LiBaCuGeSe4 (P43) / ML-r2SCAN+rVV10 / isotope-pure κ_ph at T = 300 K, averaged over directions (BTE, r2SCAN) 1.30 W/m·K
Al host with Te solute at T = 650 K / ML-r²SCAN / Gibbs energy of GB segregation -1.08 eV
NiTa2O6 (P42/mnm) / ML-r²SCAN / static k value 30.7
V6Fe4Mg3O24 (P1), (100) slab, from the bulk band edges / ML-r2SCAN+U / valence band maximum below the vacuum level 8.25 eV
β-Al1.25Ga0.75O3–β-Al0.75In0.5Ga0.75O3 heterointerface (substrate: β-AlIn0.25Ga0.75O3(−201)) / an ML model of a dielectric-dependent hybrid + SOC (remark: this method failed a lab check) / E_c(β-Al0.75In0.5Ga0.75O3) - E_c(β-Al1.25Ga0.75O3) -0.86 eV
ScGeB (Cmcm), (021) slab / ML-r²SCAN / surface energy 1.28 J/m²
Ca2SiO4 (C2/c) / ML-r²SCAN / electron effective mass m* 0.51 m₀
SrSi2O5 (C2/m), niobium-for-silicon substitution (Nb_Si) / ML-HSE (remark: further charges may be stable) / (0/-) CTL above the VBM 5.30 eV
amorphous Co73Al27 (mass density 2.350 g cm⁻³) / ML-r2SCAN+rVV10 (remark: a learned potential made the glass) / Young's modulus 176 GPa
Hf2CsN3 (Cmcm), neutral vacant nitrogen site (Va_N), N-rich conditions / ML-r²SCAN / defect formation enthalpy ΔH_f 3.51 eV
SrTiO3(100) [Pm-3m]/CuAlO2(01-12) [R-3m] heterointerface / ML-r2SCAN+rVV10 with HSE06 band edges / E_v(SrTiO3) - E_v(CuAlO2) -1.93 eV
ordered Rb0.75K0.25BF4 (P2_1/m) / ML-r²SCAN / static k value 5.14